Machine-learning estimates (not simulated directly):

[ML-r2SCAN+rVV10] melt-quenched amorphous Nb2O5-SiO2-TiO2 (molar ratio 77:15.9:7.1) (remark: a learned potential made the glass): mean bond length ⟨d⟩ = 1.925 Å
[ML-r2SCAN+rVV10 with HSE06 band edges] body-centered cubic Na (100)/tetragonal Sr2TiO4 (001) stack (remark: this method failed a lab check): hole injection barrier = 3.25 eV
[ML-r2SCAN+U+rVV10] TlZrI6 in P4/nmm: atomic volume = 41.9 Å^3/atom
[ML-HSE06, of the electrons alone, at long wavelengths] CuB3P2S2 in P-4m2: refractive index = 2.76
[ML-r²SCAN] Y2MoCu2 in Cmmm: Ranganathan–Ostoja-Starzewski anisotropy index = 0.66
[ML-HSE] Zn3(NO3)2(N3) in Cmc21: estimated E_g^SOC = 2.84 eV
[ML-r²SCAN] BaV4C4 in Cmcm: atomic volume = 12.7 Å^3/atom
[ML-r²SCAN] Ru2PdP in Pmmn: single-crystal elastic constant C44 = 67.2 GPa
[ML-r²SCAN] Ba2TiO4 in I4/mmm, absolute temperature 300 K: median speed of heat-carrying phonons = 2.90 km/s
[ML-r²SCAN] Sb2O(SO4)(SeO3) in P-1: Ranganathan–Ostoja-Starzewski anisotropy index = 2.47
[ML-r²SCAN] Mn2Re3Ru4N5 in R-3m: density = 12.4 g/cm³
[ML-r²SCAN] CoRh5Bi in P4/mmm: single-crystal elastic constant C33 = 231 GPa
[ML-r²SCAN] CsLi2HoAs2 in P-3m1: electron effective mass along the c axis = 0.81 m_e
[ML-r²SCAN] Cu2VSiS4 in I-42m: single-crystal elastic constant C66 = 47.6 GPa
[ML-r²SCAN] Nb2Zn3PdAu4 in C2/m: volume-specific absorption cross-section σ_abs/V of a small sphere in H₂O (700–1350 nm) = 4.51 μm²/μm³
[ML-r²SCAN] V4Mn5Si in P4/mmm: largest sphere-integrated spin magnetisation = 3.02 μB